# Machine-learning estimates for known or invented materials (not first-principles results)

TlScTe2 (space group R-3m, no. 166), T = 300 K | ML-r²SCAN+rVV10 | median vg (heat carriers) 1.52 km/s
Sb2OPo2 (space group C2/m, no. 12) | ML-r²SCAN+rVV10 | speed of longitudinal sound waves 2.52 km/s
CsBiCl14 (space group P1) | ML-HSE06 | estimated Eg^SOC 3.36 eV
CdMnO3 (space group Pnma) | ML-r²SCAN+U | mean atomic volume 10.3 Å³/atom
ScTeSi2 (space group P4mm) | ML-r2SCAN | unscreened plasma energy (minimum over polarisation directions) 2.22 eV
Lu3ScO4 (space group I4/m, no. 87), neutral vacancy on the scandium sublattice, Sc-rich | ML-r2SCAN | formation energy of the unrelaxed defect 2.09 eV
VPS4 (space group I222, no. 23), T = 300 K | ML-r²SCAN+rVV10 | heat-capacity-weighted anharmonic linewidth (% of frequency) 1.23
YAl5In2 (space group Immm, no. 71) | ML-r2SCAN | R_min at the reflectivity dip 70.8 %
MgZrSc3SbAs2 (space group I4/mmm) | ML-r2SCAN | reflectance at 633 nm 37.1 %
CsLi2TlTiO4 (space group C2/m, no. 12) | ML-r²SCAN+rVV10 shifted to the HSE06 gap | optical absorption edge at 10 μm⁻¹ (direct transitions only) 4.74 eV
CrMoN2 (space group R3m), (01-12) surface | ML-r2SCAN | mean in-plane tensile surface stress 1.89 N/m
TaNiOs (space group Pnma, no. 62) | ML-r2SCAN | minimum plasma frequency 2.81 eV
S14H24F4N4Ge (space group P-1) | ML-r²SCAN + spin-orbit coupling | k-linear conduction-band spin-splitting coefficient 0.0000 eV Å
La3Ag2In (space group P-3m1), neutral La vacancy, La-rich | ML-r2SCAN | variation of the total magnetic moment 0.00 μB
Ni2O(SO4) (space group I4_1/amd, no. 141) | ML-r²SCAN+U | energy separation to the next valence band of the same spin 0.033 eV
Ni3InTi2O9 (space group P-3m1, no. 164) | ML-r2SCAN | elastic tensor component C12 151 GPa
Ca2PbZrO6 (space group R3, no. 146) | ML-r²SCAN+U+rVV10 | estimated smallest direct band-gap energy Eg,dir 2.91 eV
Na25Bi3O18 (space group P-3, no. 147) | ML-r²SCAN shifted to the HSE06 gap | refractive index at 589 nm 1.94
Mg2NiRhGe2 (space group Ibam, no. 72) | ML-r2SCAN | reflectance dip wavelength 455 nm
BiLa3O6 (space group P2_1, no. 4) | ML-r2SCAN | estimated hydrostatic deformation potential of the gap (dE_g/dlnV) 2.45 eV
Pt10Ta2Be4HgSi8Te4 (space group P2/m) | ML-r²SCAN+rVV10 | crystal density 10.4 g/cc
Mg6Rh5 (space group Immm, no. 71) | ML-r2SCAN | imaginary dielectric function ε2(633 nm) 14.6
Ni2RhGa3 (space group P4/mmm, no. 123) | ML-r2SCAN | figure of merit ρλ along the optimal transport axis 9.5 ×10⁻¹⁶ Ω m²
KLiO (space group P4/nmm, no. 129), neutral vacancy on the oxygen sublattice, O-rich | ML-r2SCAN | formation energy of the unrelaxed defect 6.2 eV